All results below come from a machine-learned surrogate that estimates what the named method would give; none is a calculation or measurement. Some random noise has been added.

For the binding energy of the complex (neutral pair from neutral constituents, positive if bound) for Cl on Ge's site next to Cr on Ge's site in diamond-cubic Ge (Fd-3m), the ML-predicted HSE06 value is 1.9 eV.
Evaluating the Eb (neutral pair from neutral constituents, positive if bound) for Hf on Si's site next to interstitial Zr in zinc-blende SiGe (F-43m, an ordered alloy) with ML-predicted HSE06 gives about 1.0 eV.
If you need the interstitial detachment energy (cost of moving the added interstitial far from the cluster, all species neutral) for the defect in diamond-cubic germanium (Fd-3m, cubic) made by adding a single vanadium interstitial to a vacant site bordered by three B in substitutional positions, ML-predicted HSE06 gives 4.7 eV.
At the ML-predicted HSE06 level, the interstitial-to-cluster binding energy for the AsV complex in diamond-cubic Ge with Cr at an interstitial site attached (remark: all defects neutral) is about 3.2 eV.
Using ML-predicted HSE06, we find that the binding energy of the complex (neutral defects, energy cost of separating the pair) for Ca on Si's site next to interstitial W in diamond cubic Si (Fd-3m) is about 2.2 eV.
The ML-predicted HSE06 prediction for the binding energy (positive if they attract) (between neutral defects) of a substitutional vanadium impurity next to a substitutional antimony impurity in diamond cubic Si is 1.01 eV.
For a complex of a substitutional In atom and a substitutional Cr atom in Si-I, the complex binding energy (neutral pair from neutral constituents, energy cost of separating the pair) expected from ML-predicted HSE06 is 0.9 eV.
Result for α-Ge containing interstitial Mo attached to the Al4V complex, ML-predicted HSE06 level, interstitial trapping energy (energy before capture minus energy after, neutral charge states throughout): 2.8 eV.
In this work, the binding energy (positive if they attract) (between neutral defects) for Sn on Si's site next to vanadium on Si's site in zinc-blende SiGe (F-43m, an ordered alloy) at the ML-predicted HSE06 level is 0.51 eV.
The ML-predicted HSE06 functional places the association energy for neutral pair from neutral constituents (isolated defects minus complex) for an interstitial Zr atom neighboring a Zn substitutional in germanium (Ge) at about 1.9 eV.
